Estimated by a model fitted to DFT

rutile TiO2, Ba_Ti-Te_O pair by surrogate HSE06 -> binding energy of the complex formed via Ba_Ti(-2) + Te_O(+4) → Ba_Ti–Te_O(+2) 1.32 eV
silicon, complex of a single Cu interstitial and an interstitial Mn atom at nearest-neighbour separation by ML-predicted HSE06 -> reaction energy gain for Cu_i(+1) + Mn_i(0) → Cu_i–Mn_i(+1) 0.54 eV
monoclinic ZrO2, Ga substituting for O paired with the Zr vacancy by ML-predicted HSE06 -> reaction energy gain for Ga_O(+3) + v_Zr(-4) → Ga_O–v_Zr(-1) 5.49 eV
zinc-blende GaAs (space group F-43m), As_Ga-Ti_Ga complex by ML-HSE06 -> binding energy (positive if they attract) (As_Ga(+2) + Ti_Ga(+1) → As_Ga–Ti_Ga(+3)) -0.54 eV
polar orthorhombic HfO2, substitutional Sn on the Hf site immediately neighbouring one Sn atom in place of a host Hf atom by surrogate HSE06 (remark: shallow levels aren't counted) -> transition level above valence band (+1/0) 0.39 eV
wurtzite GaN (space group P63mc), Ag on Ga's site next to Hf on Ga's site by estimated HSE06 -> binding energy at E_F = the valence band's top 0.01 eV
rock-salt MgO, complex of Te substituting for O and interstitial Cl by estimated HSE06 (remark: shallow levels aren't counted) -> energy of the 0/-1 transition above the valence band top 4.32 eV
α-Al2O3, gallium in place of one oxygen atom next to a Li_Al substitution by ML-estimated HSE06 (remark: shallow levels aren't counted) -> thermodynamic +4/+3 level above the valence band 1.42 eV
α-quartz GeO2 (space group P3121), C at a Ge site next to a Ni_i interstitial by surrogate HSE06 -> neutral complex dissociation energy 0.72 eV
4H-SiC, nitrogen in place of one silicon atom next to an extra, interstitial hydrogen atom by ML-HSE06 (remark: shallow levels aren't counted) -> energy of the +2/+1 transition above the valence band top 1.01 eV
AlN (space group P63mc), +5 state of Sb in interstitial configuration, wurtzite by ML-predicted r2SCAN -> activation energy for migration 3.13 eV
hexagonal La2O3, As on O's site next to interstitial F by ML-estimated HSE06 (remark: shallow levels aren't counted) -> transition level above valence band (+2/0) 2.34 eV
α-quartz SiO2, K on Si's site next to Mg on Si's site by ML-predicted HSE06 -> binding energy associated with K_Si(-1) + Mg_Si(-1) → K_Si–Mg_Si(-2) 2.7 eV
rutile SnO2, single Mg atom replacing Sn with the Te-on-O substitution as its nearest neighbour by ML-HSE06 -> binding energy of the neutral pair 3.04 eV
HfZrO4 (space group Pc), F on O's site next to Mn on Zr's site, an ordered alloy by ML-predicted HSE06 (remark: shallow levels aren't counted) -> +2/+1 level relative to the VBM 0.88 eV
HfSiO4 (space group I41/amd), single O vacancy in the first coordination shell of the C_i defect by estimated HSE06 (remark: shallow levels aren't counted) -> transition level above valence band (-1/-2) 5.25 eV
beta-Si3N4, interstitial C atom as a nearest neighbour of C at a site normally held by N by surrogate HSE06 -> pair binding energy (C_N(-1) + C_i(0) → C_N–C_i(-1)) 1.42 eV
YF3, S_F bound to a nearest-neighbour F vacancy carrying total charge 0, orthorhombic by estimated r2SCAN -> long-range migration barrier 1.04 eV
bixbyite Sc2O3, Fe on Sc's site next to Sr on Sc's site by ML-HSE06 -> binding energy (positive if they attract) (Fe_Sc(-2) + Sr_Sc(-1) → Fe_Sc–Sr_Sc(-3)) -0.33 eV
β-Ga2O3, vacancy left by a missing O atom directly beside an extra Ga atom between lattice sites by ML-predicted HSE06 -> energy lowering upon pairing, v_O(0) + Ga_i(+1) → v_O–Ga_i(+1) 1.12 eV
diamond-cubic Ge (space group Fd-3m), extra, interstitial Cl atom beside H at a Ge site by estimated HSE06 -> binding energy at E_F = the valence band's top 1.42 eV
wurtzite ZnO (space group P63mc), Cu on Zn's site next to P on O's site by ML-estimated HSE06 -> binding energy associated with Cu_Zn(+1) + P_O(+1) → Cu_Zn–P_O(+2) 1.26 eV
tungstenite (WS2) (space group P63/mmc), Al on W's site next to Si on W's site by estimated HSE06 (remark: shallow levels aren't counted) -> depth of the -2/-3 level below the CBM 0.57 eV
rhombohedral LaAlO3, nearest-neighbor pair of a Sr_La substitution and substitutional Cl on the O sublattice by ML-predicted HSE06 (remark: shallow levels aren't counted) -> (+1/0) level measured from the valence band maximum 0.22 eV
BN (space group F-43m), P_N substitution next to Ta in place of one B atom by surrogate HSE06 -> binding energy associated with P_N(0) + Ta_B(+1) → P_N–Ta_B(+1) 0.11 eV
SiGe, Y_i [+3], ordered zinc-blende by ML-r2SCAN -> activation energy for migration 1.68 eV
zinc-blende GaP, Mo in interstitial configuration [+2] by surrogate HSE06 -> hopping barrier for long-range diffusion 1.42 eV